- K2CdUTe4 (P2/m): ML-r²SCAN+rVV10 shifted to the HSE06 gap direct absorption onset at α = 1 μm⁻¹ 1.85 eV